Surrogate-model predictions

According to ML-HSE06, Bi in place of one Si atom next to Ti in place of one Si atom in 4H-SiC has a binding energy (positive if they attract) (Bi_Si(+1) + Ti_Si(0) → Bi_Si–Ti_Si(+1)) of 0.08 eV.